orthorhombic Ir₂Si(100) with a tetragonal CaGeN₂(110) overlayer; ML-r2SCAN+rVV10 (remark: this method failed a lab check); work of separation 3.14 J/m²
P4/mmm MnIr(110) on Fm-3m Mg2Si(111); ML-r2SCAN+rVV10 (remark: this method failed a lab check); work of separation 2.53 J/m²
trigonal CaIr₂P₂(0001) with a rhombohedral KTbS₂(0001) overlayer; ML-r2SCAN+rVV10 (remark: this method failed a lab check); work of separation 0.37 J/m²
cubic ScAl₃(100) with a trigonal Ag₂F(101̄0) overlayer; ML-r2SCAN+rVV10 (remark: this method failed a lab check); work of separation 3.03 J/m²